Machine-learning estimates, not calculations

At the ML-estimated HSE06 level, the first-neighbour pair formed by the Ti_Si substitutional defect and the Cl_Si substitutional defect in 4H-SiC (remark: shallow levels aren't counted) shows a position of the +2/+1 level above the VBM of 1.19 eV.